Compound & Space group & Case & Theory & Four-phonon share of heat-carrying phonon scattering in per cent \\
\hline
Sr$_{2}$(CN$_{2}$)Br$_{2}$ & Fmm2 & T/K = 300 & ML-DFT-r2SCAN & 20 \\